Estimates for ideal, clean interfaces

According to estimated r2SCAN+rVV10, cubic GeTe(110)/Cs2SnCl6(110) has a work per unit area to separate the interface into two free surfaces of 0.2 J m⁻².
According to estimated r2SCAN+rVV10, I4/m Ti5Se4(100) on P213 PdGa(110) has a work per unit area to separate the interface into two free surfaces of 1.4 J m⁻².